## Sr3Ga2P4 (space group C2/c), at 300 K
ML-r²SCAN+rVV10 results
lattice thermal conductivity κ<sub>pure</sub> of isotopically pure material: 2.55 W/(m·K)

## cubic Cr(100)/hexagonal ZnO(10-10)
ML-r²SCAN+rVV10 with HSE06 band edges results
remark: this method failed a lab check
electron barrier height: -0.06 eV